Surrogate-model predictions

ML-estimated r²SCAN+rVV10 run on HfN(100) (Fm-3m) on a Li(110) (Im-3m) substrate finished: work of separation = 1.46 J/m²
ML-estimated r²SCAN+rVV10 run on TaSi2(0001) (P6422) on a Ga2Te5(100) (I4/m) substrate (remark: this method failed a lab check: work of separation) finished: work of separation = 1.4 J/m²
ML-estimated r²SCAN+rVV10 run on MoO2(010) (P21/c) on a LuPO4(110) (I41/amd) substrate (remark: this method failed a lab check: work of separation) finished: work of separation = 0.99 J/m²
ML-estimated r²SCAN+rVV10 run on TaAs(001) (I41md) on a CaO(100) (Fm-3m) substrate (remark: this method failed a lab check: work of separation) finished: work of separation = 2.8 J/m²